# Neural-network predictions for known or invented materials

| Formula | Symmetry | Theory | Bulk modulus B0 [GPa] |
|---|---|---|---|
| triclinic PuTaVO7 | P-1, no. 2 | ML-r2SCAN | 79 |